| crystal | symmetry | method | remark | result |
|---|---|---|---|---|
| cubic RuGe(110)/cubic Ge(110) interface, coincidence cell 2 | - | ML-r²SCAN+rVV10 with HSE06 band edges | - | valence offset (film less substrate) -0.08 eV |
| Re3Er2S7 | Pcca | ML-r²SCAN | 4f levels left out | estimated band gap 1.19 eV |
| Y3Dy3GeSb2Te3 | C2/m | ML-r²SCAN | - | plasma frequency 3.72 eV |
| In8TlBe7As16 | I-4 | ML-r²SCAN | - | estimated band gap 0.00 eV |
| CuMg4Te4Se | I-4 | ML-HSE06 | - | estimated band gap 0.00 eV |
| amorphous Si0.9Ca0.1O1.9 on Ge | - | ML-r²SCAN with hybrid band edges | a learned potential made the glass; this method failed a lab check | electron barrier 4.14 eV |
| C7H7IO | Cmc21 | ML-r²SCAN | - | shear modulus 4.40 GPa |
| PbTi0.25Zr0.75O3/Pb0.5Ba0.5TiO3 interface, strained to SrSn0.5Ti0.5O3 (001) | - | an ML model of a dielectric-dependent hybrid + spin-orbit coupling | this method failed a lab check | hole barrier from the first layer into the second 0.08 eV |